Estimates for ideal, clean interfaces

According to ML-r2SCAN+rVV10, hexagonal KSnAs(10-10) with a bcc Cr(100) overlayer (remark: this method failed a lab check: work of separation) has a separation work of 1.75 J m-2.
At the ML-r2SCAN+rVV10 level, Pm-3m TiIr3(111) on Pnma LaGaO3(110) (remark: this method failed a lab check: work of separation) shows a separation work of 1.9 J m-2.
According to ML-r2SCAN+rVV10, Pm-3m Pd3Sn(100) on R-3m RbYS2(11-20) (remark: this method failed a lab check: work of separation) has a separation work of 1.37 J m-2.
According to ML-r2SCAN+rVV10, trigonal Ti2O(0001) with a fluorite-type NiSi2(111) overlayer has a separation work of 4.03 J m-2.
According to ML-r2SCAN+rVV10, pyroxene-type BiGaO3(001) with a cubic BaF2(111) overlayer has a separation work of 0.63 J m-2.
At the ML-r2SCAN+rVV10 level, trigonal MgAl2C2(0001) with a hexagonal Na3As(0001) overlayer shows a separation work of 0.56 J m-2.
According to ML-r2SCAN+rVV10, cubic CoCr2O4(110) with a cubic ZrOS(110) overlayer has a separation work of 2 J m-2.
According to ML-r2SCAN+rVV10, HfC(110) with an Au(111) overlayer (remark: this method has passed no lab check, and failed one on pairs that react) has an ideal work of separation (W_sep) of 3.36 J m-2.